Machine-learning estimates, not calculations

ML-estimated HSE06 gives Cu at an interstitial site as a nearest neighbour of the Li_i defect in monoclinic HfO2 a binding energy of the complex formed via Cu_i(+2) + Li_i(+1) → Cu_i–Li_i(+3) of -0.28 eV.
ML-predicted HSE06 gives As in place of one C atom next to Pd on the C site in diamond (C) a Fermi-level-dependent binding energy at the conduction band's bottom of 2.99 eV.
surrogate HSE06 predicts that an extra, interstitial O atom beside Si in place of one Zn atom in crystalline InGaZnO4, with Ga and Zn ordered in rows has a binding energy (attraction positive) for Si_Zn(+2) + O_i(0) → Si_Zn–O_i(+2) of 0.15 eV.
surrogate HSE06 predicts that a complex of B at a Ge site and S substituting for O in quartz-type GeO2 has an equilibrium binding energy at mid-gap of 0.86 eV.
ML-predicted hybrid DFT (HSE06) gives a pair made of vanadium substituting for carbon and magnesium substituting for silicon in 4H-SiC (space group P63mc) an E_bind for E_F = E_v + E_g/2 (positive if bound) of 1.84 eV.
surrogate DFT-HSE06 predicts that substitutional vanadium adjacent to an oxygen interstitial defect in Ge has a complex binding energy (positive = bound) for (vanadium_Ge-O_i)^• from vanadium_Ge^• + O_i^× of 0.65 eV.
ML-estimated HSE06 predicts that Li on B's site next to a vacancy of B in h-BN (space group P63/mmc) has an energy gain upon Li_B(+1) + v_B(0) → Li_B–v_B(+1) of 3.99 eV.
ML-estimated HSE06 predicts that a vanadium interstitial adjacent to a molybdenum substitutional on gallium in beta-Ga2O3 has a binding energy Eb ((Mo_Ga-vanadium_i)^{••••} from Mo_Ga^{••} + vanadium_i^{••}, positive means attraction) of -1.17 eV.
ML-predicted HSE06 predicts that a complex of chlorine on the nitrogen site and selenium in place of one nitrogen atom in wurtzite AlN (space group P63mc) has a stabilization energy of the pair in Cl_N(0) + Se_N(+1) → Cl_N–Se_N(+1) of 0.28 eV.
surrogate HSE06 gives a complex of a K_Ga substitution and Ti in place of one Ga atom in wurtzite GaN a binding energy (positive if they attract) (between neutral defects) of 2.73 eV.
surrogate HSE06 gives C substituting for O in the first coordination shell of one Li atom in place of a host Hf atom in Hf0.5Zr0.5O2 in hafnia's polar orthorhombic form, with Hf and Zr in alternate (001) planes a binding energy (positive if they attract) (C_O(+6) + Li_Hf(-1) → C_O–Li_Hf(+5)) of 3.91 eV.
ML-predicted HSE06 gives N occupying one As site in the first coordination shell of a single As atom replacing In in CuAu-I ordered InGaAs2 (space group P-4m2) (an ordered alloy) a binding energy in the neutral charge state of 0.73 eV.
ML-predicted hybrid DFT (HSE06) predicts that an O vacancy adjacent to the vanadium interstitial in alpha-quartz SiO$_2$ (space group P3$_2$21) has a binding energy E$_b$ for (V$_{O}$-vanadium$_{i}$)$^{-1}$ formed from V$_{O}^{0}$ + vanadium$_{i}^{-1}$ (positive means attraction) of 1.31 eV.